A fitted model's guesses for known or invented materials.

Cd3SbI3 [Pm] by ML-HSEsol → electronic permittivity 5.4
VSe₄ [C2/c] by ML-HSE → electronic permittivity 7.7
Y4Bi3Sb3Se6S9 [Immm] by ML-HSE → electronic permittivity 10
Pb₃Se₄ [P4₂/mbc] by ML-r²SCAN → electronic permittivity by r2SCAN 12
BaBr2 [Fm-3m] by ML-HSE → electronic permittivity 3.1
Fe6Ag2Se10S3 [P1] by ML-HSE → electronic permittivity 12
Ba₂Sr₃(O₂)₄ [C2/c] by ML-r²SCAN → electronic permittivity by r2SCAN 3.3
Ce₂SeF₄ [R3̄m] by ML-HSE → electronic permittivity 3.9
LuAlCS [R3̄m] by ML-HSE06, on the structure from r2SCAN+rVV10 → electronic permittivity in HSE06 7.5
Ca₈Sb₂AsPO₂ [C2/c] by ML-r²SCAN → electronic permittivity 7.4
AgMoGa₂Te₂S₂ [C2] by ML-r2SCAN and r2SCAN+rVV10 → electronic permittivity 10
Ca₁₂Mg₈Bi₅Te₁₀I₅ [I4/mmm] by ML-r²SCAN → electronic permittivity by r2SCAN 6.7
FeSi(AsO₄)₂ [I4̄m2] by ML-HSE → electronic permittivity 3.1
Ba₅W₂N₇ [P1] by ML-HSE → electronic permittivity 5.4
GeH₆C₄Se₄ [P2₁/m] by ML-HSE → electronic permittivity 4.1
Na₄Li₃Tl₂Al₃F₁₈ [Immm] by ML-r²SCAN → electronic permittivity by r2SCAN 2.3